Approximate values from a learned model (not calculations):

Crystal & Method & Minimum interfacial distance [Å] \\
\hline
Ac (100) (Fm$\bar{3}$m)/MgSe$_{2}$ (100) (Pa$\bar{3}$) interface & ML-r2SCAN+rVV10 & 2.95 \\
Ta$_{5}$Ge$_{3}$ (110) (I4/mcm)/LiF (100) (Fm$\bar{3}$m) interface & ML-r2SCAN+rVV10 & 2.24 \\
Fm-3m Pd(100) on C2/m As2Te3(100) & ML-r2SCAN+rVV10 & 2.39 \\
ScGe (111) (Cmcm)/CrO$_{2}$ (110) (P4$_{2}$/mnm) interface & ML-r2SCAN+rVV10 & 1.82 \\
InSe (0001) (P$\bar{6}$m2)/Si (110) (Fd$\bar{3}$m) interface, fit 2 & ML-r2SCAN+rVV10 & 2.71 \\
R3c BiFeO3(11-20) on R-3m Bi2Te3(0001) & ML-r2SCAN+rVV10 & 2.91 \\
BaNiO3(10-10)/LuVO4(100) & ML-r2SCAN+rVV10 & 2.36 \\
Cu$_{2}$GeSe$_{3}$ (010) (Cc)/Bi$_{2}$Te$_{3}$ (0001) (R$\bar{3}$m) interface & ML-r2SCAN+rVV10 & 2.98 \\
R-3m AgScO2(0001) on Pm-3m VIr3(110) & ML-r2SCAN+rVV10 & 2.16 \\
Pmmn RuB2(001) on Pm-3n V3Sn(110) & ML-r2SCAN+rVV10 & 2.10 \\
Ni (100) (Fm$\bar{3}$m)/BaBr$_{2}$ (001) (Pnma) interface & ML-r2SCAN+rVV10 & 2.52 \\
P6/mmm NbB2(0001) on Pm-3m NdHg(110), fit 2 & ML-r2SCAN+rVV10 & 2.72 \\
Fm-3m K2S(111) on P4mm BaTiO3(100) & ML-r2SCAN+rVV10 & 2.48 \\
R-3m BaNiF6(11-20) on R-3c NdAlO3(0001) & ML-r2SCAN+rVV10 & 2.06 \\
PtSi (100) (Pnma)/Bi$_{2}$O$_{2}$Te (103) (I4/mmm) interface & ML-r2SCAN+rVV10 & 1.66 \\
Nb$_{2}$Se (001) (C2/m)/YCuO$_{2}$ (10$\bar{1}$0) (P6$_{3}$/mmc) interface & ML-r2SCAN+rVV10 & 2.05 \\